Estimates, from a fitted model

Columns: ML-estimated formation enthalpy [eV/atom]; ML-estimated bulk modulus [GPa]; ML-estimated shear modulus [GPa]
K5Si2S7 [Cc, No. 9]: -1.35, 19.8, 8.6
Ca4In6O13: -2.40, 147, 62
Lu2Ta: 0.00, 73, 35.8
Ta3Pd4: -0.37, 207, 69
Gd2Li2Si2WO11: -3.05, 111, 52
NaP7 [Pbcm, No. 57]: -0.16, 24.1, 15.5
La2TiS5: -2.12, 73, 37.4
LiAlI4 [Pnma]: -1.03, 11.5, 6.0
SrLu1.88Yb0.12O4: -3.70, 130, 72
AgBRhF7: -2.10, 30.2, 13.0
Ba2Ir3: -0.29, 64, 21.9
W2Mg: 0.15, 181, 86
MgSeO3: -1.89, 90, 58
Cu1.92Ni0.08O: -0.61, 115, 11.1
BiS0.63Se0.37I: -0.39, 23.6, 12.0
LaCo0.99Mn0.01O2.992 [R-3c, No. 167]: -2.57, 148, 70